# Neural-network predictions for materials that may not exist (not first-principles results)

compound & functional & grain-boundary segregation free energy ΔG$_{seg}$ [eV] \\
\hline
B in Ru at 600 K & ML-DFT (r2SCAN) & -1.66 \\
solid solution of indium in platinum at a temperature of 500 K & ML-DFT (r2SCAN) & -0.19 \\
Sn in W at 650 K & ML-DFT (r2SCAN) & -1.54 \\
solid solution of carbon in aluminum at a temperature of 900 K & ML-DFT (r2SCAN) & -0.45 \\